crystal & space group & system & theory & remark & result \\
\hline
SiC(111)B [F-43m] on SiO₂(101) [I-42d] & - & - & ML-r2SCAN+rVV10 with HSE06 band edges & - & barrier height for holes going from the film to the substrate 3.0 eV \\
Ge(100) on BaF₂(110) & - & - & ML-r2SCAN+rVV10 with HSE06 band edges & - & barrier height for holes going from the film to the substrate 5.9 eV \\
Tl₁₅BAs₁₆ & I-43m & - & ML-HSEsol & - & estimated band-gap energy 0.0 eV \\
TiSnTe & P4/nmm & - & ML-r2SCAN+D4 & - & E_form -0.5 eV per atom \\
Gd₄B₆O₁₅ & Cm & - & ML-hybrid DFT (HSE06) & - & ε_∞ 3.3 \\
MoNb₆N₇ & P-6 & - & ML-DFT (r2SCAN) & - & estimated band-gap energy 0.0 eV \\
WTi₂O₇ & P1 & 300 K & ML-DFT (r2SCAN) & - & lattice contribution to thermal conductivity in the isotopically pure limit 4 W/(m K) \\
BaAg₅(0001)/hexagonal CdSe(11-20) contact & - & - & ML-r2SCAN+rVV10 with HSE06 band edges & this method failed a lab check & E_c − E_F at the interface 0.0 eV \\